Compound, Space group, Functional, Elastic tensor component C11 [GPa]
monoclinic Bi4S5Te, C2/m, ML-r²SCAN+rVV10, 61
hexagonal Ba2Cu6Hg9In3Pd2, P-6m2, ML-r²SCAN, 101
ZnCo2(PO4)2, P21/c, ML-r²SCAN+U, 140
monoclinic FGaO2, Cc, ML-r²SCAN, 191
orthorhombic Al3AuNi2, Cmmm, ML-r²SCAN, 239
orthorhombic BNbRh, Cmcm, ML-r²SCAN, 378
tetragonal GeNi4Zr9, I4/mcm, ML-r²SCAN, 170
hexagonal In3LaPd2, P6/mmm, ML-r²SCAN, 133
triclinic LiSe6Sn, P-1, ML-r²SCAN, 36
orthorhombic MgMo2Ni4, Fmm2, ML-r²SCAN, 336
monoclinic Cd3Cl2O6Te2, C2/m, ML-r²SCAN, 63
trigonal GeMnNi, P3m1, ML-r²SCAN, 229
cubic F6GeZr, Fm-3m, ML-r²SCAN, 147
cubic Ba2MgO6Rh, Fm-3m, ML-r²SCAN, 220
monoclinic Al8Cr3Fe4Hf8Ir8W, Cm, ML-r²SCAN, 322
orthorhombic AuMgZn4, Cmcm, ML-r²SCAN, 118
SrIn, Pbcm, ML-r²SCAN, 54
rhombohedral Hf5O18P3Ti, R32, ML-r²SCAN, 299
orthorhombic B2Cr2Os, Pnnm, ML-r²SCAN, 456
tetragonal BPtPu, P4_122, ML-r²SCAN, 204
KRb3Zn4As4, P-3, ML-r²SCAN+rVV10, 89
CrMoN3, Cmcm, ML-r²SCAN, 522
monoclinic AuCs3La2S4, P2_1/m, ML-r²SCAN and HSE06, 47
Ag3FSe4, C2/m, ML-r²SCAN, 59